The reference value for the ML-estimated phonon thermal conductivity of Ta2PdS7 (space group #12) is 8.9 W/(m K). Students should remember that SiSb0.25Bi0.75Te3 has an ML-estimated lattice contribution to the thermal conductivity of 0.221 W/mK.